1. a-HfO₂ with a largely disordered In₃Sc metal gate: ML-r2SCAN (remark: a learned potential made the glass; this method failed a lab check) effective work function (EWF) 3.62 eV
2. crystalline RhRe on amorphous HfO2 with 2 O/nm² between them: ML-r2SCAN (remark: a learned potential made the glass; this method failed a lab check) effective work function (EWF) 4.73 eV
3. MgNb on amorphous HfSiO4: ML-r2SCAN (remark: a learned potential made the glass; this method failed a lab check) effective work function (EWF) 3.70 eV
4. a-HfSiO₄ with a HfZr metal gate: ML-r2SCAN (remark: a learned potential made the glass; this method failed a lab check) effective work function (EWF) 3.93 eV
5. a-Al₂O₃ with a crystalline W₃Sr metal gate, with 2 interfacial O atoms per nm²: ML-r2SCAN (remark: a learned potential made the glass; this method failed a lab check) effective work function (EWF) 3.30 eV
6. a-ZrO₂ with a Lu₃Zr metal gate, with 7 interfacial O atoms per nm²: ML-r2SCAN (remark: a learned potential made the glass; this method failed a lab check) effective work function (EWF) 3.50 eV
7. Pb3Mo on amorphous ZrO2: ML-r2SCAN (remark: a learned potential made the glass; this method failed a lab check) effective work function (EWF) 4.14 eV
8. a-HfO₂ with a crystalline Al₃Ti metal gate, with 4.5 interfacial O atoms per nm²: ML-r2SCAN (remark: a learned potential made the glass; this method failed a lab check) effective work function (EWF) 3.61 eV
9. a-Al₂O₃ with a Pd₃V metal gate: ML-r2SCAN (remark: a learned potential made the glass; this method failed a lab check) effective work function (EWF) 4.69 eV
10. a-Al₂O₃ with a Bi₃Ir metal gate, with 7 interfacial O atoms per nm²: ML-r2SCAN (remark: a learned potential made the glass; this method failed a lab check) effective work function (EWF) 5.03 eV
11. crystalline W3Pt on amorphous ZrO2 with 2 O/nm² between them: ML-r2SCAN (remark: a learned potential made the glass; this method failed a lab check) effective work function (EWF) 4.24 eV
12. crystalline NbPd on amorphous HfO2 with 2 O/nm² between them: ML-r2SCAN (remark: a learned potential made the glass; this method failed a lab check) effective work function (EWF) 4.16 eV